Estimates for ideal, clean interfaces

{"formula": "P-62m SrAs(10-10) on P63/mmc BaAgSb(0001)", "xc": "surrogate r2SCAN+rVV10", "W_sep [J/m²]": 0.72}
{"formula": "C15 ScNi₂(111)/cubic TiIr₃(111) junction", "xc": "surrogate r2SCAN+rVV10", "W_sep [J/m²]": 4.89}
{"formula": "cubic LaH₂(111)/rhombohedral NdAlO₃(0001) junction", "xc": "surrogate r2SCAN+rVV10", "remark": "this method failed a lab check: work of separation", "W_sep [J/m²]": 1.21}
{"formula": "F-43m GaAs(110) on Pnma LaRhO3(100)", "xc": "surrogate r2SCAN+rVV10", "W_sep [J/m²]": 1.82}
{"formula": "marcasite-type CuSe₂(101)/orthorhombic Zn₂SnO₄(001) [spinel (100)] junction", "xc": "surrogate r2SCAN+rVV10", "remark": "this method failed a lab check: work of separation", "W_sep [J/m²]": 0.85}
{"formula": "Cd(0001) deposited on Co-terminated CoSi(111)", "xc": "surrogate r2SCAN+rVV10", "remark": "this method has passed no lab check, and failed one on pairs that react", "W_sep [J/m²]": 1.66}
{"formula": "cubic MgAu(100)/orthorhombic Nb₃B₄(001) junction", "xc": "surrogate r2SCAN+rVV10", "W_sep [J/m²]": 3.63}
{"formula": "trigonal Ni₂In₃(0001)/hexagonal NbB₂(101̄1) junction", "xc": "surrogate r2SCAN+rVV10", "W_sep [J/m²]": 1.9}
{"formula": "Li(110) deposited on ZrSi(210)", "xc": "surrogate r2SCAN+rVV10", "remark": "this method has passed no lab check, and failed one on pairs that react", "W_sep [J/m²]": 1.67}
{"formula": "anti-ThCr2Si2-type Gd₂BiO₂(001)/tetragonal BiOI(001) junction", "xc": "surrogate r2SCAN+rVV10", "remark": "this method failed a lab check: work of separation", "W_sep [J/m²]": 1.58}
{"formula": "Pm-3m VIr3(100) on Fm-3m Cu(111)", "xc": "surrogate r2SCAN+rVV10", "W_sep [J/m²]": 4.36}
{"formula": "hexagonal Ta₂GaC(0001)/hexagonal Pd₂Si(0001) junction", "xc": "surrogate r2SCAN+rVV10", "W_sep [J/m²]": 4.59}
{"formula": "tetragonal Hf₂Si(211)/tetragonal FePt(001) junction", "xc": "surrogate r2SCAN+rVV10", "W_sep [J/m²]": 4.91}
{"formula": "P4/nmm PaAs2(001) on P-3m1 Ba3MgNb2O9(01-11)", "xc": "surrogate r2SCAN+rVV10", "remark": "this method failed a lab check: work of separation", "W_sep [J/m²]": 1.34}
{"formula": "orthorhombic Ru₅Si₃(100)/antifluorite Na₂O(111) junction", "xc": "surrogate r2SCAN+rVV10", "remark": "this method failed a lab check: work of separation", "W_sep [J/m²]": 1.33}
{"formula": "hexagonal Nb₄AlC₃(0001)/cubic NdSe(100) junction", "xc": "surrogate r2SCAN+rVV10", "W_sep [J/m²]": 1.98}
{"formula": "tetragonal Sr₄As₂O(001)/orthorhombic Ca₂Si(001) junction", "xc": "surrogate r2SCAN+rVV10", "W_sep [J/m²]": 0.86}
{"formula": "tetragonal AgLaOS(001)/orthorhombic Cs₂Se₃(010) junction", "xc": "surrogate r2SCAN+rVV10", "W_sep [J/m²]": 0.91}
{"formula": "monoclinic TaSe₃(001)/η′-Cu₆Sn₅(100) junction", "xc": "surrogate r2SCAN+rVV10", "W_sep [J/m²]": 0.86}
{"formula": "hexagonal Cr₂AlC(0001)/trigonal Te(101̄0) junction", "xc": "surrogate r2SCAN+rVV10", "remark": "this method failed a lab check: work of separation", "W_sep [J/m²]": 3.21}
{"formula": "P42/mnm CoGa3(100) on Fm-3m HoTe(100)", "xc": "surrogate r2SCAN+rVV10", "W_sep [J/m²]": 1.73}
{"formula": "hexagonal WC(101̄0)/hexagonal BeO(112̄0) junction", "xc": "surrogate r2SCAN+rVV10", "remark": "this method failed a lab check: work of separation", "W_sep [J/m²]": 0.35}
{"formula": "cubic TiN(100)/tetragonal Th₂N₂Te(103) junction", "xc": "surrogate r2SCAN+rVV10", "remark": "this method failed a lab check: work of separation", "W_sep [J/m²]": 1.06}
{"formula": "delafossite PtCoO₂(0001)/hexagonal Y₅Ge₃(0001) junction", "xc": "surrogate r2SCAN+rVV10", "W_sep [J/m²]": 4.96}